Surrogate-model predictions for materials that may not exist (not first-principles results)

Calculations on V_O in AuZn₂SbO₆ [Cccm] with ML-DD-RSH-CAM (remark: further charges may be stable) yield a transition level ε(0/+1) measured down from the CBM of 1.80 eV.
Calculations on Mo_Sn in SnAgLa₃S₇ [P6₃] with ML-r²SCAN with HSE06 band edges (remark: further charges may be stable) yield a transition level ε(0/+1) measured down from the CBM of 1.56 eV.
Calculations on Oᵢ in CdCaH₃NO₆ [P1̄] with ML-DD-RSH-CAM (remark: further charges may be stable) yield a transition level ε(0/+1) measured down from the CBM of 4.65 eV.
Calculations on Sc on Ni's site in NiSc2O4 [Cmcm] with ML-r²SCAN with HSE06 band edges (remark: further charges may be stable) yield a transition level ε(0/+1) measured down from the CBM of 0.50 eV.
Calculations on Ce_La in ZnLa₂BaS₅ [I4/mcm] with ML-r²SCAN with HSE06 band edges (remark: further charges may be stable) yield a transition level ε(0/+1) measured down from the CBM of 1.52 eV.
With ML-HSE06 hybrid DFT, we obtain for Al_Zn in AlZnON [Pmc2₁] (remark: further charges may be stable) a transition level ε(0/+1) measured down from the CBM of 0.03 eV.
Calculations on F on Te's site in SrTe [Fm-3m] with ML-HSE06 hybrid DFT (remark: further charges may be stable) yield a transition level ε(0/+1) measured down from the CBM of 0.13 eV.
With ML-DD-RSH-CAM, we obtain for Sr_Ag in ZnCuAgSiTe₄ [I4̄] (remark: further charges may be stable) a transition level ε(0/+1) measured down from the CBM of 0.03 eV.
With ML-HSE06 hybrid DFT, we obtain for In on Cd's site in MgCd7O8 [P3m1] (remark: further charges may be stable) a transition level ε(0/+1) measured down from the CBM of 0.00 eV.
With ML-r²SCAN with HSE06 band edges, we obtain for Gd_Hg in ordered HgSn₀.₅Si₀.₅P₂ [I4̄] (remark: further charges may be stable; 4f levels left out) a transition level ε(0/+1) measured down from the CBM of 0.02 eV.
Calculations on Mg on Cu's site in Cu3VS4 [P-43m] with ML-HSE06 hybrid DFT (remark: further charges may be stable) yield a transition level ε(0/+1) measured down from the CBM of 1.22 eV.
With ML-r²SCAN with HSE06 band edges, we obtain for F on O's site in YTaO4 [P2/c] (remark: further charges may be stable) a transition level ε(0/+1) measured down from the CBM of 1.00 eV.